Task: estimate the ML-r²SCAN result for Sr5Mg2Ni10Ag3 (R3).
Answer: ε<sub>2</sub>^inter(5 eV) 3.6

Q: What does ML-r²SCAN give for Hf<sub>2</sub>Ge (P-62m)?
A: The ε<sub>2</sub>^inter(5 eV) is 10.

Q: What does ML-r²SCAN give for LaSi<sub>2</sub> (Fddd)?
A: The ε<sub>2</sub>^inter(5 eV) is 9.

Task: estimate the ML-r²SCAN result for Mg<sub>24</sub>Be<sub>12</sub>Cu<sub>2</sub>Os (Pm).
Answer: ε<sub>2</sub>^inter(5 eV) 2.2

Q: What does ML-r²SCAN give for ScPd<sub>2</sub>GaSi (P4/nmm)?
A: The ε<sub>2</sub>^inter(5 eV) is 7.3.

Q: What does ML-r²SCAN give for La<sub>2</sub>Cu<sub>2</sub>NiB<sub>4</sub> (P2<sub>1</sub>/m)?
A: The ε<sub>2</sub>^inter(5 eV) is 7.4.

Q: What does ML-r2SCAN+rVV10 give for LaPdIn<sub>2</sub> (Cmcm)?
A: The ε<sub>2</sub>^inter(5 eV) is 7.6.

Task: estimate the ML-r²SCAN result for Sr2As3Ge (Imm2).
Answer: ε<sub>2</sub>^inter(5 eV) 8.2

Q: What does ML-r²SCAN give for Sr<sub>2</sub>Pt<sub>2</sub>Au<sub>4</sub>Al (I4/mmm)?
A: The ε<sub>2</sub>^inter(5 eV) is 4.7.

Task: estimate the ML-r²SCAN result for Ti<sub>2</sub>TcFe (Fm-3m).
Answer: ε<sub>2</sub>^inter(5 eV) 13

Q: What does ML-r²SCAN give for La<sub>2</sub>Pd<sub>6</sub>BiB (R-3m)?
A: The ε<sub>2</sub>^inter(5 eV) is 7.6.

Task: estimate the ML-r²SCAN result for RhPtAg (P4/nmm).
Answer: ε<sub>2</sub>^inter(5 eV) 4.3

Task: estimate the ML-r²SCAN result for Zr<sub>3</sub>BaAg (Fmmm).
Answer: ε<sub>2</sub>^inter(5 eV) 4.9

Q: What does ML-r²SCAN give for MoCr<sub>3</sub>Pd<sub>12</sub> (P4/mmm)?
A: The ε<sub>2</sub>^inter(5 eV) is 6.3.

Task: estimate the ML-r²SCAN result for HfCuGa (P6<sub>3</sub>mc).
Answer: ε<sub>2</sub>^inter(5 eV) 12

Q: What does ML-r²SCAN give for Sc<sub>2</sub>AlSi<sub>3</sub> (Amm2)?
A: The ε<sub>2</sub>^inter(5 eV) is 12.

Task: estimate the ML-r²SCAN result for Y<sub>3</sub>Ru<sub>4</sub>Al<sub>7</sub> (C2/m).
Answer: ε<sub>2</sub>^inter(5 eV) 7.0

Q: What does ML-r²SCAN give for YMgAuGa (F-43m)?
A: The ε<sub>2</sub>^inter(5 eV) is 5.7.

Task: estimate the ML-r²SCAN result for SrCa<sub>6</sub>NbIr<sub>2</sub>Pt (P6<sub>3</sub>/mmc).
Answer: ε<sub>2</sub>^inter(5 eV) 4.1

Task: estimate the ML-r2SCAN+rVV10 result for Ge<sub>2</sub>TaS<sub>2</sub> (P6<sub>3</sub>/mmc).
Answer: ε<sub>2</sub>^inter(5 eV) 10

Task: estimate the ML-r²SCAN result for YFeZnGe<sub>2</sub> (P3m1).
Answer: ε<sub>2</sub>^inter(5 eV) 10

Q: What does ML-r²SCAN give for Ba<sub>3</sub>Mg<sub>2</sub>Zn (P4/mmm)?
A: The ε<sub>2</sub>^inter(5 eV) is 2.3.

Q: What does ML-r²SCAN give for ordered Lu<sub>8</sub>Al<sub>1.5</sub>Ga<sub>0.5</sub>Ag<sub>3</sub>PS<sub>2</sub> (P4/mmm)?
A: The ε<sub>2</sub>^inter(5 eV) is 6.3.

Q: What does ML-r²SCAN give for Nb2Zn2Ni5Ru2Pt6Rh2 (Pmc21)?
A: The ε<sub>2</sub>^inter(5 eV) is 7.3.